## HgZnS2 (I-42d)
ML-DFT-HSE06 results
estimated band-gap energy: 1.69 eV

## tetragonal Y2Be4SiTe2CO14 (P-421m, No. 113)
ML-DFT-HSE06 results
estimated band-gap energy: 4.71 eV

## triclinic AlGa8Sb6P3 (P-1, No. 2)
ML-DFT-HSE06 results
estimated band-gap energy: 0.99 eV

## triclinic Hg3Ca2(VO4)3F (P1, No. 1)
ML-DFT-HSE06 results
estimated band-gap energy: 3.77 eV

## K3TaO4 (Fmm2)
ML-DFT-HSE06 results
estimated band-gap energy: 5.38 eV

## Ca5Sn3F (R3m)
ML-DFT-HSE06 results
estimated band-gap energy: 0.00 eV

## rhombohedral Na8Sr2Al8Sb5As7 (R-3m, No. 166)
ML-DFT-HSE06 results
estimated band-gap energy: 1.25 eV

## orthorhombic Sb(HSO3)(SO3) (Cmc21, No. 36)
ML-DFT-HSE06 results
estimated band-gap energy: 5.24 eV

## orthorhombic Mg6Si3Sb3P7 (Fddd, No. 70)
ML-DFT-HSE06 results
estimated band-gap energy: 1.07 eV

## monoclinic Y5SiTe5 (C2/m, No. 12)
ML-DFT-HSE06 results
estimated band-gap energy: 0.00 eV

## orthorhombic Sr2BiSbO6 (Cmcm, No. 63)
ML-DFT-HSE06 results
estimated band-gap energy: 3.32 eV

## triclinic FeAs3PbWO12 (P1, No. 1)
ML-DFT-HSE06 results
estimated band-gap energy: 2.89 eV